Predictions of a model fitted to DFT for real and hypothetical materials (not simulated directly)

Formula, Space group, Case, Theory, Remark, Result
Pu4Tl3AgPb4Br24, Amm2, -, ML-r2SCAN+rVV10, -, hole mass 10.4 m_e
amorphous SiO2–HfO2 dielectric stack incorporating an interlayer of polonium oxide, -, -, ML-DFT (r2SCAN), a learned potential made the glass; this method failed a lab check; the HfO2 is largely crystalline, threshold shift -0.844 V
I41/amd ScPO4(110) on P42/mnm TiO2(101), -, -, ML-r2SCAN+rVV10 with HSE06 band edges, -, valence offset (film less substrate) -1.24 eV
copper(II) hexafluoroantimonate (CuSb2F12), P-1, -, ML-r2SCAN+U+rVV10, -, mean electron effective mass 22.9 electron masses
Zn7(MoN2)6(OH)F, Cm, (010) surface, ML-r2SCAN+rVV10, -, ionization potential 4.41 eV
rhombohedral RbDyS2(0001)/cubic AlSb(110) interface, -, -, ML-r2SCAN+rVV10 with HSE06 band edges, 4f levels left out, valence offset (film less substrate) 0.63 eV
InFeO3, C2/c, -, ML-r2SCAN+U, without LO-TO splitting, highest zone-center phonon frequency 679 cm⁻¹
Cu15AuSi8Se16S8 (-111), P1, -, ML-DFT (r2SCAN), -, surface energy 0.34 J/m²
YbCu3Al4O12, R-3m, -, ML-hybrid DFT (HSE06), -, estimated band gap 2.27 eV
Zn22.4Si8.2Ge7.8Sn2.4O59.2 glass, -, -, ML-r2SCAN+rVV10, a learned potential made the glass, Young's modulus 84 GPa
"Hf–Al–O–N glass (27.5 at.% Hf, 12.3 at.% Al, 33.7 at.% O and 26.5 at.% N)", -, -, ML-r2SCAN+rVV10, a learned potential made the glass, formation energy -2.67 eV/atom
orthorhombic SrV2O6(001)/tetragonal InGaAs2(112) [zincblende (110)] interface, -, -, ML-r2SCAN+rVV10 with HSE06 band edges, -, valence offset (film less substrate) -3.54 eV
amorphous Ni58Zr42 oxide, -, -, ML-r2SCAN with HSE06's shift, a learned potential made the glass; this method failed a lab check, estimated Tauc gap 4.53 eV
Mg(0001)/CuAl2-type Ta2Si(112) stack, -, -, ML-r2SCAN+rVV10, this method failed a lab check, work of separation 2.34 J/m²
Y3TiO6 (131), C2/m, -, ML-DFT (r2SCAN), -, ionization potential 2.48 eV
amorphous Ga71Ba29 oxide, -, -, ML-r2SCAN+rVV10, a learned potential made the glass, density 5.12 g/cm³
K3Rb6Ta2NbO12, C2/m, -, ML-hybrid DFT (HSE06), -, estimated band gap 4.69 eV
TaNiSe3, Ama2, -, ML-hybrid DFT (HSE06), -, estimated band gap 0.00 eV
C10H12Br4O, P21, -, ML-DFT (r2SCAN), -, electronic permittivity by r2SCAN 2.85
YMg16Ga12, I-43m, (110) surface, ML-DFT (r2SCAN), -, work function 3.76 eV
monolayer WSSe (S side down) on HfTe2, -, -, ML-r2SCAN+rVV10, -, unrelaxed work of separation 0.26 J/m²
TaInO4 (010), P2/c, -, an ML model of the study of adsorption in HSE06+D4 (starting from r2SCAN's structures), -, adsorption energy of H by HSE06+D4 0.23 eV
AgAl3As2Se2, P-4m2, -, ML-DFT (r2SCAN), -, static dielectric constant 9.2
MgAlGaGeN4, P2/c, -, ML-r2SCANh, -, static dielectric constant 9.3
monolayer SnS2 on Co(10-10), -, -, ML-r2SCAN+rVV10, -, unrelaxed work of separation 5.77 J/m²
Sr dissolved in Cu at 750 K, -, -, ML-DFT (r2SCAN), -, free energy of segregation to grain boundaries -1.94 eV
CuSc3O6, Ia-3, -, ML-r2SCAN+U, -, hole mass 3.6 m_e
C18H19Rh, C2, -, ML-r2SCAN+rVV10, -, estimated band gap 2.31 eV
hexagonal ZrTe(10-10) on top of rhombohedral BaTiO3(11-20), -, -, ML-r2SCAN+rVV10 with HSE06 band edges, this method failed a lab check, electron barrier 0.92 eV
Y6Bi17MoO36 (110), P1, from the bulk band edges, ML-DFT (r2SCAN), -, ionization potential 3.93 eV
KSiSb, P63mc, (0001) surface, ML-r2SCAN+rVV10, -, surface energy 0.50 J/m²
Sc2BiGeS5 (010), Cmc21, -, ML-r2SCAN+rVV10, -, work function 4.77 eV